Surrogate-model predictions

With surrogate r2SCAN+rVV10, we obtain for NdMg₂(111)/YPt₂(111) a work of separation per unit area of 3.1 J/m^2.

With surrogate r2SCAN+rVV10, we obtain for La(111) on Ni2Si(101) (Co2Si structure) (remark: this method has passed no lab check, and failed one on pairs that react) an interface separation energy of 3.22 J/m^2.

Calculations on KLaO₂(10-14)/NaRhO₂(0001) with surrogate r2SCAN+rVV10 yield a work of separation per unit area of 0.65 J/m^2.

With surrogate r2SCAN+rVV10, we obtain for Cu(111)/MgSiN₂(100) (remark: this method failed its lab check) an interface separation energy of 1.84 J/m^2.

Calculations on InBO₃(10-11)/RhF₃(01-12) with surrogate r2SCAN+rVV10 yield a work of separation per unit area of 1.15 J/m^2.

Calculations on C2/c Ta2O5(100) on Pbcn MgNb2O6(100) with surrogate r2SCAN+rVV10 yield a work of separation per unit area of 1.59 J/m^2.

Calculations on Ag₂ZnSnS₄(001)/K₂O(111) with surrogate r2SCAN+rVV10 yield a work of separation per unit area of 1.02 J/m^2.

With surrogate r2SCAN+rVV10, we obtain for Os(0001)/AgAlSe₂(101) (remark: this method failed a lab check: work of separation) a work of separation per unit area of 1.78 J/m^2.

With surrogate r2SCAN+rVV10, we obtain for Cmcm Zr3AlN(021) on P312 SrGeTeO6(11-20) (remark: this method failed a lab check: work of separation) a work of separation per unit area of 4.3 J/m^2.

With surrogate r2SCAN+rVV10, we obtain for NiS(02-21)/Au(110) a work of separation per unit area of 1.43 J/m^2.

Calculations on Ti₅Si₃(0001)/NdAlO₃(01-12) with surrogate r2SCAN+rVV10 (remark: this method failed a lab check: work of separation) yield a work of separation per unit area of 2.14 J/m^2.

With surrogate r2SCAN+rVV10, we obtain for Im-3m Nb(100) on Fd-3m YRh2(100) a work of separation per unit area of 4.51 J/m^2.

Calculations on Pnma Ni2Ge(100) on F-43m BN(110) with surrogate r2SCAN+rVV10 (remark: this method failed a lab check: work of separation) yield a work of separation per unit area of 1.33 J/m^2.

Calculations on Co₂Si(001)/VTc(111) with surrogate r2SCAN+rVV10 yield a work of separation per unit area of 5.21 J/m^2.

With surrogate r2SCAN+rVV10, we obtain for Mo₂B(101)/ScGe(001) a work of separation per unit area of 3.69 J/m^2.

With surrogate r2SCAN+rVV10, we obtain for YH₂(111)/CdZnTe₂(112) [zincblende (110)] (remark: this method failed a lab check: work of separation) a work of separation per unit area of 0.98 J/m^2.

With surrogate r2SCAN+rVV10, we obtain for tetragonal PbTiO₃(100)/CaZn₂As₂(10-11) a work of separation per unit area of 1.15 J/m^2.

With surrogate r2SCAN+rVV10, we obtain for Zr(0001)/LiAlO₂(100) (remark: this method failed a lab check: a work of adhesion's change between two substrates) an interface separation energy of 0.95 J/m^2.

With surrogate r2SCAN+rVV10, we obtain for ScAuSn(100)/MgSb₂O₆(001) a work of separation per unit area of 3.66 J/m^2.

Calculations on P3121 IrGe4(10-10) on Fm-3m Al(100) with surrogate r2SCAN+rVV10 yield a work of separation per unit area of 1.97 J/m^2.

Calculations on Pnma SrZnO2(001) on Pm-3m TlBr(110) with surrogate r2SCAN+rVV10 yield a work of separation per unit area of 0.95 J/m^2.

With surrogate r2SCAN+rVV10, we obtain for Fm-3m Co2MnGe(110) on Fd-3m LaRh2(110) a work of separation per unit area of 3.5 J/m^2.

Calculations on Cr(110)/RhSi(110) with surrogate r2SCAN+rVV10 (remark: this method has passed no lab check, and failed one on pairs that react) yield an interface separation energy of 3.67 J/m^2.

Calculations on P63/mcm Zr5Ge3(10-10) on Pnma NdGaO3(100) with surrogate r2SCAN+rVV10 (remark: this method failed a lab check: work of separation) yield a work of separation per unit area of 2.98 J/m^2.